Compound, Space group, System, Theory, Remark, Result
tetragonal potassium tetrachloropalladate(II) (001)/rhombohedral gallium oxide (01-12) heterojunction, -, -, ML-r²SCAN+rVV10 with HSE06 band edges, -, valence offset (film less substrate) 0.8 eV
Sr2AlRuO6, Fm-3m, -, ML-HSE06 hybrid DFT, -, predicted band gap 2.0 eV
Li2MgS8TiZn4, P-4, -, ML-r²SCANh, -, formation energy -1.3 eV per atom
Ge23.6Ta8.5Y4.8O37.8N25.2 glass, -, -, ML-r2SCAN meta-GGA, a learned potential made the glass, formation energy -1.8 eV/atom
M-LiO8Ta3, -, vacancy on the O sublattice, ML-HSE06 hybrid DFT, further charges may be stable, transition level above valence band (+1/0) 4.1 eV
Ba3Ta2Zr3, Cmcm, -, ML-r2SCAN meta-GGA, -, plasma frequency 2.2 eV
CuO6TiW, P-1, -, ML-r2SCAN meta-GGA, -, predicted band gap 1.2 eV
GaRu2Sn, P4/mmm, -, ML-r2SCAN meta-GGA, -, plasma frequency 6.1 eV
"I-42d SiO2(100) on P-3m1 Nd2O3(0001), fit 4", -, -, ML-r²SCAN+rVV10 with HSE06 band edges, 4f levels left out, valence offset (film less substrate) -1.9 eV
Nd4RuPt8Rh18, P-1, -, ML-r2SCAN meta-GGA, 4f levels left out, predicted band gap 0.0 eV
zinc indium selenide, I-4, -, ML-r²SCAN and r²SCAN+rVV10, -, electronic permittivity 6.9
HfSbTa, I4/mmm, -, ML-r²SCANh, -, predicted band gap 0.0 eV
Pd2Ga in contact with cadmium telluride (001), -, -, ML-r2SCAN meta-GGA, -, interface energy 0.8 J/m²
BaNbN3, Pm-3m, "N migration by the interstitial mechanism, path: the easiest", ML-r²SCAN on a learned potential's paths, -, migration barrier 1.0 eV
orthorhombic tin monosulfide (100) covered by cubic cesium bromide (110), -, -, ML-r²SCAN+rVV10, this method failed a lab check, work of separation 0.3 J/m²
amorphous Si43Fe33Nb24 oxide, -, -, ML-r2SCAN meta-GGA, a learned potential made the glass, static dielectric constant 9
Bi2GeMg, P-4m2, -, ML-r²SCAN+rVV10, -, formation energy 0.1 eV per atom
Hf-Nb-Ta-Ti-O glass (cation ratio Hf:Nb:Ta:Ti = 35:31:18:16), -, -, ML-r²SCAN with HSE06's shift, a learned potential made the glass; this method failed a lab check, predicted Tauc gap 4.3 eV
AsLaNSr, R3m, -, ML-r2SCAN meta-GGA, -, plasma frequency 2.4 eV
W2Zr, Cmmm, -, ML-r2SCAN meta-GGA, -, bulk modulus 210 GPa
CsKTe, P4/nmm, -, ML-r²SCAN+rVV10, -, mean electron effective mass 0.3 electron masses
FeNa2O6Te, R3, -, ML-r²SCAN+U and HSE06, -, static dielectric constant 11
Mg12V3Sn8Pt5, P-3m1, -, ML-r2SCAN meta-GGA, -, bulk modulus 80 GPa
strontium titanate(010), P2/c, from the bulk band edges, ML-HSE06 hybrid DFT, -, ionization potential 6.7 eV
Zr-La-Y-O glass (cation ratio Zr:La:Y = 62:32:6), -, -, ML-r²SCAN+rVV10, a learned potential made the glass, Young's modulus 114 GPa
Si20.2La14.8Ca3.9O50.1N11 glass, -, -, ML-r²SCAN with HSE06's shift, a learned potential made the glass; this method failed a lab check, predicted Tauc gap 4.8 eV
Mo8NbTa2, C2/m, -, ML-r2SCAN meta-GGA, -, plasma frequency 6.5 eV
Pt alloyed with Be (T = 500 K), -, -, ML-r2SCAN meta-GGA, -, free energy of segregation to grain boundaries -0.4 eV
Bi4CrOSe6, Pmn21, "(010) surface, from the bulk band edges", ML-HSE06 hybrid DFT, -, ionization potential 5.0 eV
"arsenic-antimony-sulfur glass (42 at.% As, 26 at.% Sb and 32 at.% S)", -, -, ML-r²SCAN+D3, a learned potential made the glass, formation energy 0.0 eV/atom
"β-AlIn0.25Ga0.75O3/β-Al1.25In0.25Ga0.5O3, pseudomorphic on β-In0.25Ga1.75O3(001)", -, -, an ML model of a dielectric-dependent hybrid with spin–orbit coupling, this method failed a lab check, electron barrier from the first layer into the second 0.1 eV
RbNiI3, P63/mmc, -, ML-r2SCAN meta-GGA, -, predicted band gap 1.3 eV